# Approximate values from a learned model for materials that may not exist (not simulated directly)

IO9V2Y (Pbcm, #57) by ML-r²SCAN + spin-orbit coupling → r2SCAN gap with the coupling 2.8 eV
F2OSi (Ama2, #40) by ML-r²SCAN + spin-orbit coupling → r2SCAN gap with the coupling 7.5 eV
Au3HfTe4 (P-43m, #215) by ML-r²SCAN + spin-orbit coupling → r2SCAN gap with the coupling 0.2 eV
YSc3Ag4S8 (P4/mmm) by ML-r²SCAN + spin-orbit coupling → r2SCAN gap with the coupling 1.0 eV